Machine-learning estimates, not calculations

Pm-3m ZrRu(100) on I4/mmm Gd2BiO2(001) by estimated r2SCAN+rVV10 -> work of separation 3.23 J/m2
Ir(001)/B-terminated ZrB2(0001) (aluminium diboride type) interface by estimated r2SCAN+rVV10 (remark: this method has passed no lab check, and failed one on pairs that react) -> work of separation 5.49 J/m2